Surrogate-model predictions

Task: estimate the surrogate r²SCAN+rVV10 result for P6222 NbGe2(10-11) on P63mc GaN(10-10) (remark: this method failed a lab check: work of separation).
Answer: work of separation 1.8 J/m²

Task: estimate the surrogate r²SCAN+rVV10 result for I4/mmm Gd2BiO2(001) on P63/mmc Co(10-10).
Answer: work of separation 2.97 J/m²

Q: What does surrogate r²SCAN+rVV10 give for a BaPd(010) (Cmcm)/Ni₃S₂(10-11) (R32) stack?
A: The work of separation is 1.36 J/m².

Task: estimate the surrogate r²SCAN+rVV10 result for a SrCN₂(01-12) (R-3m)/TlInSe₂(110) (I4/mcm) stack.
Answer: work of separation 0.77 J/m²

Q: What does surrogate r²SCAN+rVV10 give for a LaSeF(10-10) (P6₃/mmc)/Ge(100) (Fd-3m) stack?
A: The work of separation is 0.45 J/m².

Task: estimate the surrogate r²SCAN+rVV10 result for a MoB₂(10-14) (R-3m)/La₂O₂Se(01-11) (P-3m1) stack (remark: this method failed a lab check: work of separation).
Answer: work of separation 1.32 J/m²

Q: What does surrogate r²SCAN+rVV10 give for a MoSe₂(0001) (P6₃/mmc)/Nb₂O₅(100) (C2/c) stack?
A: The work of separation is 0.39 J/m².

Q: What does surrogate r²SCAN+rVV10 give for I4/mmm Tb2O2Te(103) on F-43m TiNiSn(110)?
A: The work of separation is 1.55 J/m².

Task: estimate the surrogate r²SCAN+rVV10 result for a TmIn₃(111) (Pm-3m)/NaI(100) (Fm-3m) stack (remark: this method failed a lab check: work of separation).
Answer: work of separation 0.38 J/m²

Q: What does surrogate r²SCAN+rVV10 give for a Pt₃Si(10-1) (C2/m)/CoGe₂(201) (Cmce) stack?
A: The work of separation is 2.61 J/m².

Task: estimate the surrogate r²SCAN+rVV10 result for a TiO(20-1) (C2/m)/PbClF(001) (P4/nmm) stack (remark: this method failed a lab check: work of separation).
Answer: work of separation 0.74 J/m²

Task: estimate the surrogate r²SCAN+rVV10 result for R-3m Sr3P2O8(01-12) on R-3c IrF3(01-12).
Answer: work of separation 1.53 J/m²

Task: estimate the surrogate r²SCAN+rVV10 result for a Pb(110) (Fm-3m)/LiBr(100) (Fm-3m) stack (remark: this method failed a lab check: work of separation).
Answer: work of separation 0.28 J/m²

Q: What does surrogate r²SCAN+rVV10 give for a Nb₃Au(111) (Pm-3n)/Fe₃Al(111) (Fm-3m) stack?
A: The work of separation is 4.98 J/m².

Task: estimate the surrogate r²SCAN+rVV10 result for Fm-3m Pt(110) on R3m NiS(02-21).
Answer: work of separation 2.68 J/m²

Q: What does surrogate r²SCAN+rVV10 give for P-43m Cu3NbS4(110) on Pnma LaGaO3(100)?
A: The work of separation is 1.19 J/m².

Task: estimate the surrogate r²SCAN+rVV10 result for Ibam SiSe2(110) on Pnma CuSbS2(001).
Answer: work of separation 0.22 J/m²

Q: What does surrogate r²SCAN+rVV10 give for a Sc₃InN(100) (Pm-3m)/LaSe(100) (Fm-3m) stack?
A: The work of separation is 1.87 J/m².

Q: What does surrogate r²SCAN+rVV10 give for P-3m1 SiTe2(10-10) on R-3m NaInS2(10-11) (remark: this method failed a lab check: work of separation)?
A: The work of separation is 0.26 J/m².

Task: estimate the surrogate r²SCAN+rVV10 result for a Sn(100) (I4₁/amd)/Au(100) (Fm-3m) stack.
Answer: work of separation 1.89 J/m²

Task: estimate the surrogate r²SCAN+rVV10 result for a TbHg(111) (Pm-3m)/Ag₂SO₄(001) (Fddd) stack (remark: this method failed a lab check: work of separation).
Answer: work of separation 2.6 J/m²

Q: What does surrogate r²SCAN+rVV10 give for a Pt₂Si(112) (I4/mmm)/GeTe(111) (Fm-3m) stack (remark: this method failed a lab check: work of separation)?
A: The work of separation is 1.31 J/m².

Task: estimate the surrogate r²SCAN+rVV10 result for K(110) on VB(111) (CrB structure) (remark: this method has passed no lab check, and failed one on pairs that react).
Answer: work of separation 1.09 J/m²

Q: What does surrogate r²SCAN+rVV10 give for a Pt(110) (Fm-3m)/Cu₂ZnSnSe₄(100) (I-4) stack (remark: this method failed a lab check: work of separation)?
A: The work of separation is 2.46 J/m².

Q: What does surrogate r²SCAN+rVV10 give for I4/mmm Gd2BiO2(101) on Pnma YCuS2(001) (remark: this method failed a lab check: work of separation)?
A: The work of separation is 1.19 J/m².

Q: What does surrogate r²SCAN+rVV10 give for a Cu(111) (Fm-3m)/SrAgP(0001) (P6₃/mmc) stack (remark: this method failed a lab check: work of separation)?
A: The work of separation is 1.71 J/m².

Task: estimate the surrogate r²SCAN+rVV10 result for a TiSi₂(010) (Fddd)/SmRh(111) (Pm-3m) stack.
Answer: work of separation 3.72 J/m²

Q: What does surrogate r²SCAN+rVV10 give for a Pt(111) (Fm-3m)/Cs₂O(0001) (R-3m) stack (remark: this method failed a lab check: work of separation)?
A: The work of separation is 0.89 J/m².

Task: estimate the surrogate r²SCAN+rVV10 result for P4/nmm InBi(102) on P63/mmc Zr(0001).
Answer: work of separation 2.28 J/m²

Task: estimate the surrogate r²SCAN+rVV10 result for P-3m1 SrMg2As2(0001) on P63/m Si3N4(10-10).
Answer: work of separation 2.09 J/m²

Task: estimate the surrogate r²SCAN+rVV10 result for R-3m Y2C(0001) on P4/mbm Ta3B2(110).
Answer: work of separation 3.32 J/m²

Q: What does surrogate r²SCAN+rVV10 give for a PrPt₂(100) (Fd-3m)/CrB₄(101) (Pnnm) stack?
A: The work of separation is 3.45 J/m².